Output of a DFT surrogate for materials that may not exist.

BiO2Rb (space group R-3m), (0001)-oriented surface, from the bulk band edges
functional: ML-r2SCAN+rVV10
valence band maximum below the vacuum level: 1.80 eV

Cd0.5Zn0.5Se/Al0.375In0.625P heterostructure, pseudomorphic on InP(001)
functional: ML-HSE06 + spin-orbit coupling
remark: this method failed a lab check
hole barrier from Zn0.5Cd0.5Se into In0.625Al0.375P: -0.32 eV